# Machine-learning estimates

GeSi4O2S4 (C2/m, No. 12); ML-r2SCAN meta-GGA; estimated band gap 2.26 eV